Surrogate-model predictions

Calculations on IrO2(110) (P42/mnm)/BaF2(110) (Fm-3m) with ML-predicted r²SCAN+rVV10 (remark: this method failed a lab check: work of separation) yield a work per unit area to separate the interface into two free surfaces of 1 J/m².
With ML-predicted r²SCAN+rVV10, we obtain for ScTaO4(010) (P2/c)/ZrGeO4(001) (I41/a) a work per unit area to separate the interface into two free surfaces of 2.34 J/m².
Calculations on ZnSiN2(010) (Pna21)/SrO2(001) (I4/mmm) with ML-predicted r²SCAN+rVV10 yield a work per unit area to separate the interface into two free surfaces of 1.75 J/m².
Calculations on VFeSb(110) (F-43m)/ZnSnAs2(110) (I-42d) with ML-predicted r²SCAN+rVV10 yield a work per unit area to separate the interface into two free surfaces of 2.43 J/m².
With ML-predicted r²SCAN+rVV10, we obtain for Pnma BaBr2(101) on Immm LiC(101) a work per unit area to separate the interface into two free surfaces of 0.33 J/m².
With ML-predicted r²SCAN+rVV10, we obtain for I-42d AgGaSe2(101) on Fd-3m Ge(111) a work per unit area to separate the interface into two free surfaces of 1.13 J/m².
With ML-predicted r²SCAN+rVV10, we obtain for C(0001) (P63/mmc)/Ca4Bi2O(001) (I4/mmm) (remark: this method failed a lab check: work of separation) a work per unit area to separate the interface into two free surfaces of 0.3 J/m².
With ML-predicted r²SCAN+rVV10, we obtain for P63/mmc Zr2InN(0001) on R-3m Ba2NF(10-14) (remark: this method failed a lab check: work of separation) a work per unit area to separate the interface into two free surfaces of 1.65 J/m².
With ML-predicted r²SCAN+rVV10, we obtain for CrB4(101) (Pnnm)/Pt(100) (Fm-3m) a work per unit area to separate the interface into two free surfaces of 4.43 J/m².
With ML-predicted r²SCAN+rVV10, we obtain for Ni3Sn4(001) (C2/m)/InGaAs2(112) (P-4m2) [zincblende (110)] (remark: this method failed a lab check: work of separation) a work per unit area to separate the interface into two free surfaces of 1.19 J/m².
With ML-predicted r²SCAN+rVV10, we obtain for Fm-3m Ba2MgWO6(100) on P-4m2 InGaP2(001) [zincblende (100)] a work per unit area to separate the interface into two free surfaces of 1.54 J/m².
With ML-predicted r²SCAN+rVV10, we obtain for Fd-3m MgIn2S4(100) on I-42m Cu2WS4(001) a work per unit area to separate the interface into two free surfaces of 0.22 J/m².
Calculations on P63/mmc ZrNi3(10-11) on C2/m Ni3Sn4(100) with ML-predicted r²SCAN+rVV10 yield a work per unit area to separate the interface into two free surfaces of 3.68 J/m².
With ML-predicted r²SCAN+rVV10, we obtain for a Pt3Sn(111) coating on WO3(010) (remark: this method failed a lab check: a work of adhesion's change between two substrates) a reversible work per unit area to separate the interface into two free surfaces of 0.56 J/m².
Calculations on Pt(100) (Fm-3m)/Na(110) (Im-3m) with ML-predicted r²SCAN+rVV10 yield a work per unit area to separate the interface into two free surfaces of 2.29 J/m².
With ML-predicted r²SCAN+rVV10, we obtain for P21/m TaSe3(10-1) on Im-3m Ta(110) a work per unit area to separate the interface into two free surfaces of 2.59 J/m².
With ML-predicted r²SCAN+rVV10, we obtain for Cmcm V2B3(010) on P-3m1 BaMg2P2(10-11) (remark: this method failed a lab check: work of separation) a work per unit area to separate the interface into two free surfaces of 1.55 J/m².
Calculations on MgBr2(0001) (P-3m1)/Si(110) (Fd-3m) with ML-predicted r²SCAN+rVV10 yield a work per unit area to separate the interface into two free surfaces of 0.2 J/m².
With ML-predicted r²SCAN+rVV10, we obtain for CrB(010) (Cmcm)/SiGe(110) (F-43m) (remark: this method failed a lab check: work of separation) a work per unit area to separate the interface into two free surfaces of 4.04 J/m².
Calculations on Cs(110) (Im-3m)/Zn(0001) (P63/mmc) with ML-predicted r²SCAN+rVV10 yield a work per unit area to separate the interface into two free surfaces of 0.64 J/m².
With ML-predicted r²SCAN+rVV10, we obtain for Hf(10-11) (P63/mmc)/MoSi2(001) (I4/mmm) a work per unit area to separate the interface into two free surfaces of 4.21 J/m².
Calculations on FeSe2(101) (Pnnm)/TiPtGe(110) (F-43m) with ML-predicted r²SCAN+rVV10 yield a work per unit area to separate the interface into two free surfaces of 1.79 J/m².
With ML-predicted r²SCAN+rVV10, we obtain for a V(110) coating on CeO2(110) (remark: this method failed a lab check: a work of adhesion's change between two substrates) a reversible work per unit area to separate the interface into two free surfaces of 3.28 J/m².
Calculations on K2SnCl6(110) (Fm-3m)/RuIn3(101) (P42/mnm) with ML-predicted r²SCAN+rVV10 yield a work per unit area to separate the interface into two free surfaces of 0.9 J/m².
Calculations on I4/mcm TiSb2(101) on P6/mmm YSi2(10-10) with ML-predicted r²SCAN+rVV10 yield a work per unit area to separate the interface into two free surfaces of 1.38 J/m².
Calculations on Ti5Si3(10-11) (P63/mcm)/Tb(10-10) (P63/mmc) with ML-predicted r²SCAN+rVV10 yield a work per unit area to separate the interface into two free surfaces of 2.82 J/m².
Calculations on P63/mmc LaSeF(10-12) on Fm-3m PbS(111) with ML-predicted r²SCAN+rVV10 yield a work per unit area to separate the interface into two free surfaces of 0.77 J/m².
Calculations on Au(111) (Fm-3m)/InGaSb2(100) (P-4m2) [zincblende (110)] with ML-predicted r²SCAN+rVV10 (remark: this method failed a lab check: work of separation) yield a work per unit area to separate the interface into two free surfaces of 1.32 J/m².
With ML-predicted r²SCAN+rVV10, we obtain for Te2SO7(010) (Pmn21)/AgBr(100) (Fm-3m) a work per unit area to separate the interface into two free surfaces of 0.16 J/m².
Calculations on Fm-3m Cs2GeF6(110) on I-42d AgInS2(101) with ML-predicted r²SCAN+rVV10 yield a work per unit area to separate the interface into two free surfaces of 0.26 J/m².
Calculations on Fm-3m ZrC(100) on R-3m PtCoO2(01-12) with ML-predicted r²SCAN+rVV10 yield a work per unit area to separate the interface into two free surfaces of 1.89 J/m².
With ML-predicted r²SCAN+rVV10, we obtain for Cr(110) (Im-3m)/Ca4P2O(001) (I4/mmm) (remark: this method failed a lab check: work of separation) a work per unit area to separate the interface into two free surfaces of 1.47 J/m².